These calculated values have been blurred a little, so none is exact

GaN, complex formed by In substituting for Ga and P substituting for N | approximate HSE06 | binding energy of the complex (In_Ga× + P_N× -> (In_Ga-P_N)×, positive if bound) -0.31 eV
monoclinic ZrO2, complex formed by C substituting for O and Ca substituting for Zr | approximate HSE06 (remark: C_O(+6) may not be converged; the host may rearrange around Ca_Zr(0)) | binding energy of the complex (Fermi level at the host's own trapped hole's level, positive if bound) 1.4 eV
monoclinic HfO2 in P21/c, complex formed by Mg substituting for Hf and Ti substituting for Hf | approximate HSE06 (remark: Mg_Hf–Ti_Hf(-4) may not be converged) | binding energy of the complex (n-type limit, E_F = E_c, positive if bound) -0.71 eV
alpha-quartz SiO2 in P3221, C on O's site next to N on O's site | approximate HSE06 (remark: C_O–N_O(-3) may not be converged) | binding energy of the complex (n-type limit, E_F = E_c, positive if bound) -1.28 eV
corundum (Al2O3), complex formed by Mg substituting for Al and a vacant O site | approximate HSE06 | binding energy of the complex (Mg_Al′ + Va_O•• -> (Mg_Al-Va_O)•, positive if bound) 1.54 eV
2H-WSe2 in P63/mmc, complex formed by N substituting for Se and a vacant W site | approximate HSE06 (remark: N_Se–v_W(0) is lower with its parts further apart) | binding energy of the complex (neutral pair from neutral constituents, positive if bound) -0.08 eV
4H-SiC, complex formed by Cl substituting for C and the O interstitial | approximate HSE06 | binding energy of the complex (Cl_C× + O_i× -> (Cl_C-O_i)×, positive if bound) 2.73 eV
β-Si3N4, complex formed by Mg substituting for Si and the O interstitial | approximate HSE06 (remark: Mg_Si–O_i can rearrange into a lower defect) | binding energy of the complex (Mg_Si′′ + O_i× -> (Mg_Si-O_i)′′, positive if bound) 1.09 eV
hafnon (HfSiO4), complex formed by B substituting for Si and the H interstitial | approximate HSE06 | binding energy of the complex (B_Si× + H_i• -> (B_Si-H_i)•, positive if bound) 0.65 eV
Si, complex formed by substitutional As and the F interstitial | approximate HSE06 | binding energy of the complex (E_F = E_v + E_g/2, positive if bound) 0.4 eV
bixbyite In2O3 in Ia-3, complex formed by Ge substituting for In and Zr substituting for In | approximate HSE06 | binding energy of the complex (Ge_In• + Zr_In• -> (Ge_In-Zr_In)••, positive if bound) -0.18 eV